According to an ML model of a dielectric-dependent hybrid+SOC, the La0.5Y0.5Al0.5Sc0.5O3–LaY0.25Al0.75O3 heterointerface on a (001) SrTiO3 substrate (remark: this method failed a lab check) has a VBM of La0.5Y0.5Al0.5Sc0.5O3 relative to LaAl0.75Y0.25O3 of -0.09 eV.

According to an ML model of a dielectric-dependent hybrid+SOC, AgNbO3/SrZr0.25Sn0.75O3 on Ba0.5Ca0.5ZrO3(001) (remark: this method failed a lab check) has a VBM of AgNbO3 relative to SrZr0.25Sn0.75O3 of 1.29 eV.

At the ML model of a dielectric-dependent hybrid+SOC level, the β-In0.75Y1.25O3–β-Al0.25In0.25Ga1.5O3 heterointerface on a (−201) β-Al0.25In0.25Ga1.5O3 substrate (remark: this method failed a lab check) shows a VBM of β-Y1.25In0.75O3 relative to β-Al0.25In0.25Ga1.5O3 of 0.27 eV.

According to an ML model of a dielectric-dependent hybrid+SOC, the KNbO3–Na0.5K0.5SbO3 heterointerface on a (001) BaZrO3 substrate (remark: this method failed a lab check) has a VBM of KNbO3 relative to K0.5Na0.5SbO3 of 0.47 eV.

According to an ML model of a dielectric-dependent hybrid+SOC, the SrHfO3–Pb0.5Sr0.5HfO3 heterointerface on a (001) CaSnO3 substrate (remark: this method failed a lab check) has a VBM of SrHfO3 relative to Sr0.5Pb0.5HfO3 of -1.24 eV.

At the ML model of a dielectric-dependent hybrid+SOC level, SrSn0.75Ti0.25O3/BaTiO3 on K0.5Ag0.5TaO3(001) (remark: this method failed a lab check) shows a VBM of SrSn0.75Ti0.25O3 relative to BaTiO3 of -0.77 eV.

At the ML model of a dielectric-dependent hybrid+SOC level, the β-Al1.25In0.5Ga0.25O3–β-AlGa0.5In0.5O3 heterointerface on a (010) β-Ga2O3 substrate (remark: this method failed a lab check) shows a VBM of β-Al1.25In0.5Ga0.25O3 relative to β-AlIn0.5Ga0.5O3 of -0.09 eV.

According to an ML model of a dielectric-dependent hybrid+SOC, the Pb0.5Ba0.5HfO3–BaTiO3 heterointerface on a (001) KTaO3 substrate (remark: this method failed a lab check) has a VBM of Ba0.5Pb0.5HfO3 relative to BaTiO3 of 0.30 eV.

At the ML model of a dielectric-dependent hybrid+SOC level, the KTaO3–AgTaO3 heterointerface on a (001) SrSnO3 substrate (remark: this method failed a lab check) shows a VBM of KTaO3 relative to AgTaO3 of -0.55 eV.

At the ML model of a dielectric-dependent hybrid+SOC level, the PbTi0.5Sn0.5O3–Na0.5K0.5NbO3 heterointerface on a (001) YAl0.5Lu0.5O3 substrate (remark: this method failed a lab check) shows a VBM of PbSn0.5Ti0.5O3 relative to K0.5Na0.5NbO3 of 0.83 eV.

At the ML model of a dielectric-dependent hybrid+SOC level, the β-Ga1.25Al0.75O3–β-AlGaO3 heterointerface on a (010) β-Al0.5In0.25Ga1.25O3 substrate (remark: this method failed a lab check) shows a VBM of β-Al0.75Ga1.25O3 relative to β-AlGaO3 of 0.03 eV.

According to an ML model of a dielectric-dependent hybrid+SOC, the Pb0.5Ba0.5HfO3–Pb0.5Sr0.5HfO3 heterointerface on a (001) Ba0.5Pb0.5Hf0.75Ge0.25O3 substrate (remark: this method failed a lab check) has a VBM of Ba0.5Pb0.5HfO3 relative to Sr0.5Pb0.5HfO3 of -0.28 eV.

At the ML model of a dielectric-dependent hybrid+SOC level, the SrTi0.5Sn0.5O3–Sr0.5Ba0.5TiO3 heterointerface on a (001) BiLuO3 substrate (remark: this method failed a lab check) shows a VBM of SrSn0.5Ti0.5O3 relative to Ba0.5Sr0.5TiO3 of -0.55 eV.

At the ML model of a dielectric-dependent hybrid+SOC level, the NaNbO3–PbZrO3 heterointerface on a (001) PrScO3 substrate (remark: this method failed a lab check) shows a VBM of NaNbO3 relative to PbZrO3 of -0.67 eV.

According to an ML model of a dielectric-dependent hybrid+SOC, the SrTiO3–NaNbO3 heterointerface on a (001) K0.5Na0.5TaO3 substrate (remark: this method failed a lab check) has a VBM of SrTiO3 relative to NaNbO3 of 0.24 eV.

At the ML model of a dielectric-dependent hybrid+SOC level, the β-In0.25Al0.75GaO3–β-Ga0.5Al1.5O3 heterointerface on a (010) β-Ga2O3 substrate (remark: this method failed a lab check) shows a VBM of β-Al0.75In0.25GaO3 relative to β-Al1.5Ga0.5O3 of 0.15 eV.